Q: What does ML-r²SCAN+D3 give for amorphous Ga5As20S75 (at.%) (remark: a learned potential made the glass)?
A: The formation energy is -0.05 eV per atom.

Task: estimate the ML-r²SCAN+rVV10 result for the (1 0 1) surface of Ir7As5Te2S9 (P1).
Answer: surface energy per unit area 1.36 J m⁻²

Q: What does ML-r²SCAN+rVV10 with HSE06 band edges give for the interface between Pt3Sn(111) and scheelite-type HfGeO4(001)?
A: The φ_Bn is 2.15 eV.

Task: estimate the ML-r2SCAN meta-GGA result for the (10-11) surface of Sc2TaB6 (P6/mmm).
Answer: surface energy per unit area 3.05 J m⁻²

Q: What does ML-r²SCAN+rVV10 give for the interface between Nb(110) and Ca-terminated orthorhombic perovskite-type CaZrO3(010) (remark: this method failed a lab check)?
A: The work of separation (WoS) is 1.47 J m⁻².

Q: What does ML-r2SCAN meta-GGA give for Ir3Al (Pmmm)?
A: The estimated energy band gap is 0.00 eV.

Q: What does ML-r2SCAN meta-GGA give for Ba3Al3Pt8Au3 (P42/mmc)?
A: The modulus of rigidity (G) is 35.8 GPa.

Q: What does ML-r2SCAN meta-GGA give for Sr4TiNb2O11 (P1)?
A: The hole effective mass is 3.4 m₀.

Q: What does ML-r²SCAN+rVV10 with HSE06 band edges give for the Pt(100) (Fm-3m)/CsF(100) (Fm-3m) interface, coincidence cell 2 (remark: this method failed a lab check)?
A: The φ_Bn is 4.23 eV.

Q: What does ML-r²SCAN+rVV10 give for the (1 0 2) surface of LiKGa2Se4 (I-4)?
A: The surface energy per unit area is 0.49 J m⁻².

Q: What does ML-r²SCAN+D3 give for amorphous Ge13Sb87 (at.%) (remark: a learned potential made the glass)?
A: The estimated E_g (without band tails) is 1.05 eV.

Q: What does ML-r2SCAN meta-GGA give for the (010) surface of YGa2Si (Cmmm)?
A: The surface energy per unit area is 0.88 J m⁻².

Task: estimate the ML-r2SCAN meta-GGA result for KTlHfS3 (Cmcm) (remark: without LO-TO splitting).
Answer: highest optical phonon frequency at Γ 336 cm^-1

Q: What does ML-HSE06 + SOC give for AlAs0.5Sb0.5/Al0.5625Ga0.4375As0.4375Sb0.5625 on In0.125Al0.875As(001) (remark: this method failed a lab check)?
A: The valence band offset of AlAs0.5Sb0.5 with respect to Al0.5625Ga0.4375As0.4375Sb0.5625 is -0.30 eV.

Task: estimate the ML-r2SCAN meta-GGA result for MgBeHgS3 (P-4m2).
Answer: high-frequency dielectric constant ε_∞ (r2SCAN) 5.48

Task: estimate the ML-r2SCAN meta-GGA result for NbCrNi6 (Pmm2).
Answer: estimated energy band gap 0.00 eV

Q: What does ML-r2SCAN meta-GGA give for Ti5AlInCoNi3 (P1)?
A: The modulus of rigidity (G) is 61 GPa.

Task: estimate the ML-r²SCAN+D3 result for amorphous As6Sb14Te75S5 (at.%) (remark: a learned potential made the glass).
Answer: estimated E_g (without band tails) 0.88 eV

Q: What does ML-r²SCAN+U give for the (001) surface of CuMnO3 (P1) (from the bulk band edges)?
A: The valence band maximum below the vacuum level is 6.18 eV.

Q: What does ML-r²SCAN+rVV10 give for the (0 0 1) surface of Ga3Al2 (P-1)?
A: The surface energy per unit area is 0.68 J m⁻².

Task: estimate the ML-r²SCAN+rVV10 result for HfTe8O26 (P-1) (remark: without LO-TO splitting).
Answer: highest optical phonon frequency at Γ 888 cm^-1

Task: estimate the ML-r2SCAN meta-GGA result for Ca5Hf3F (I422).
Answer: bulk modulus 36.8 GPa

Task: estimate the ML-GW (G₀W₀@r²SCAN) result for Li6Al3CuO12 (P-3m1).
Answer: estimated energy band gap 2.85 eV

Task: estimate the ML-r²SCAN+rVV10 result for the Cr(110)/1L HfS2 contact.
Answer: unrelaxed work of separation W_sep 2.41 J m⁻²